Task: estimate the ML-r2SCAN result for monoclinic NiRhTi2 [Pm].
Answer: reflectance at 650 nm 55.3 %

Q: What does ML-r2SCAN give for hexagonal AlRuU [P-62m]?
A: The reflectance at 650 nm is 57.3 %.

Task: estimate the ML-r2SCAN result for cubic Ga3In2Sb2V11 [P213].
Answer: reflectance at 650 nm 54.1 %

Q: What does ML-r2SCAN give for monoclinic CeCo3LaZr [P21/m]?
A: The reflectance at 650 nm is 57.6 %.

Q: What does ML-r2SCAN give for orthorhombic In9Ir6Y2ZnZr6 [Amm2]?
A: The reflectance at 650 nm is 54.6 %.

Q: What does ML-r2SCAN give for trigonal AgBiLa4N2Pt2 [P-3m1]?
A: The reflectance at 650 nm is 41.5 %.

Task: estimate the ML-r²SCAN+rVV10 result for rhombohedral Se3Zr2 [R-3c].
Answer: reflectance at 650 nm 25.7 %

Task: estimate the ML-r2SCAN result for orthorhombic HfMnRh [Pnma].
Answer: reflectance at 650 nm 54.9 %